Values estimated by a neural network for real and hypothetical materials.

* amorphous SiBaOxNy (Si:Ba = 87:13, O:N = 49:51): ML-r2SCAN with HSE06's shift (remark: a learned potential made the glass; this method failed a lab check) estimated optical band gap (Tauc) 4.88 eV